Estimates, from a fitted model

# ML-estimated thermal conductivity [W/(m K)]
LaDy3S3Br3Cl3 0.74
P2S3 2.9
Sr3SiP7 1.9
MoF2 [P63/mmc] 4.2
Y3AlS6 1.9
Sr3Gd2I2O5 1.7
NaInCO3F2 2.3
Gd2.96Pb0.04Fe5O12 4.4
Nb3O6N 2.6
Na1.92K0.08EuCdSb2 [Pmc21] 1.0
Ga5AgS8 1.9
Ga1.97Al0.03Ge2O7 7.3
KBeBi 6.3
YSi2Pd [Cmcm] 22
Hf0.25Zr0.75F4 2.8
Rb2Al2P3 2.4